Neural-network predictions for real and hypothetical materials:

[ML-r2SCAN+rVV10] Ba6RhBi2 (P-62m): resistivity times mean free path = 70 ×10⁻¹⁶ Ω m²
[ML-r2SCAN] Tm₂O₃ (thulium oxide) (R-3c, No. 167): vibrational free energy (200 K) = 43.3 meV/atom
[ML-r2SCAN+U] Cu₃Ni(CO₃)(PO₄) (P2₁/m, No. 11): vibrational free energy (200 K) = 73.7 meV/atom
[ML-r2SCAN] CdMnSe₂ (cadmium manganese selenide) (P3m1, No. 156): net magnetic moment = 0.000 μB/atom
[ML-r2SCAN+rVV10] FrScSnCl₆ (francium scandium tin chloride) (C2, No. 5): distance to the next valence band = 1.223 eV
[ML-r2SCAN+rVV10 with HSE06 band edges] trigonal Ag₂F(10-10)/monoclinic YTaO₄(001) interface (remark: this method failed a lab check): hole barrier = 3.13 eV
[ML-r2SCAN] Zr2(CN2)N2 (P-3m1), at 300 K: four phonon percent of heat carrying phonons scattering = 20.9
[ML-r2SCAN] CrCe₃Te₆ (chromium cerium telluride) (R-3, No. 148) (remark: probably metallic, and in good metals electrons carry most of the heat): minimum lattice thermal conductivity = 0.356 W/(m K)
[ML-r2SCAN] W₅Ni₃ intermetallic (Cmmm, No. 65): lowest plasmon = 18.6 eV
[ML-r2SCAN+rVV10 shifted to the HSE06 gap] C16H17NO5Cr (P-1): direct absorption at 589 nm = 0.0 per μm
[ML-r2SCAN+rVV10] Pt₃Se₂ (platinum selenide) (P-62m, No. 189): universal anisotropy index = 0.30
[ML-r2SCAN+rVV10 with HSE06 band edges] Au₄Se₃O₃ (Pmc2₁, No. 26), V_Au defect, defect formation energy minimized over growth conditions (remark: further charges may be stable): formation energy with Fermi level at valence band top (charge -1) = 2.13 eV
[ML-r2SCAN] ScAg intermetallic (I4₁/amd, No. 141): volume = 20.1 Å³/atom
[ML-r2SCAN+rVV10] La₆PSe₃S₂ (C2/m, No. 12): reflectance (650 nm) = 26.5 %
[ML-r2SCAN] BiSbS4 (C2/c): vibrational free energy (600 K) = -165 meV/atom
[ML-HSE06+SOC] Ga₀.₁₈₇₅In₀.₈₁₂₅P–In₀.₉₃₇₅Al₀.₀₆₂₅As₀.₄₃₇₅P₀.₅₆₂₅ heterointerface, coherently strained to (001)-oriented In₀.₁₈₇₅Al₀.₀₆₂₅Ga₀.₇₅As: predicted first layer's gap = 1.54 eV
[ML-r2SCAN] MgZrO₃ (magnesium zirconium oxide) (R-3, No. 148): refractive index = 1.97
[ML-r2SCAN] Zr₃Rh₂Pt intermetallic (Cmmm, No. 65): reflectance (450 nm) = 34.4 %
[ML-r2SCAN] Mg2CdZn2Te5 (C2): cohesive energy = 2.62 eV/atom
[ML-r2SCAN+rVV10 shifted to the HSE06 gap] CsKBr2 (R-3m): birefringence at 589 nm = 0.0039
[ML-r2SCAN] Mg₂ZnCu₅Ni₁₂Ag₂₈ (R3m, No. 160): highest plasma frequency = 5.47 eV
[ML-r2SCAN] YPdF₇ (yttrium palladium fluoride) (P2₁/c, No. 14), for T = 300 K: median speed (heat carriers) = 2.56 km/s
[ML-r2SCAN] Mg₂NiTi₇ intermetallic (I4₁md, No. 109): interband ε2 (5 eV) = 6.31
[ML-r2SCAN+rVV10] Ba2MoW3S12 (P21): widest phonon gap = 61 cm-1